- cubic double perovskite Ba₂YIrO₆: ML-r²SCAN absorption cross section per unit volume of a small sphere in water from 400 to 700 nm 4.9 μm²/μm³
- tetragonal Ba₂La₄Mg₃In₃Se₂ (space group P4/mmm): ML-r²SCAN bare Drude plasma energy 2.1 eV
- monoclinic Ba₂SrZnC₄O₁₂ (space group P2₁): ML-r²SCAN crystallographic density Dx 4.2 g/cm3
- Th3Pt3Zn4 (space group I-43d): ML-r²SCAN cell volume per atom 20 Å³/atom
- Sr7Pt3 (space group P4/mmm): ML-r²SCAN bulk/shear modulus ratio 2.0
- tetragonal TiMnCo₂Rh₂Al₂ (space group P4̄m2): ML-r²SCAN reflectivity at 650 nm 52 %
- triclinic C₁₄H₁₀Pt₄N₂ (space group P1): ML-r2SCAN+rVV10 shifted to the HSE06 gap direct contribution to the absorption coefficient at 589 nm 0 per μm
- tetragonal SrIr₄In₂Si₄ (space group I4̄2m): ML-r²SCAN cohesive energy Ec including the spin-orbit interaction 5.3 eV/atom